Crystal; Symmetry; Case; Functional; Remark; Result
Si(111) contacted by Lu, with C segregation; -; -; ML-r2SCAN with HSE06 band edges; this method failed a lab check; electron barrier 0.2 eV
junction between GaAs and Al0.75In0.25P, strained to ZnSe0.9375Te0.0625 (001); -; -; ML-HSE06 with spin–orbit coupling; this method failed a lab check; hole barrier from the first layer into the second 0.8 eV
amorphous Ge12Ti53Se35; -; -; ML-r2SCAN+rVV10; a learned potential made the glass; formation energy -0.8 eV/atom
CoAl(110) on an YAlO3(001) substrate; -; -; ML-r2SCAN+rVV10; this method failed a lab check; work of separation 1.6 J/m²
HgCu2SiTe3Se; #8; Hg-site Li; ML-HSE06 hybrid DFT; further charges may be stable; transition level above valence band (0/-1) 0.0 eV
Ag4V3Er2; #14; (100) surface; ML-RPBE; -; adsorption energy of O by RPBE -2.0 eV
AlBe7Tb2C2; #2; -; ML-r2SCAN meta-GGA; -; shear modulus 106 GPa
Y2CTe; #12; -; ML-r2SCAN+rVV10; -; shear modulus 53 GPa